triclinic YPSe3S [No. 2], As_{Se} by ML-r²SCAN+rVV10 with HSE06 band edges (remark: further charges may be stable) => (-1/0) charge transition level above the VBM 1.27 eV
tetragonal Be2GeSiP4 [No. 82], Al_{Ge} by ML-HSE06 (remark: further charges may be stable) => (-1/0) charge transition level above the VBM 0.04 eV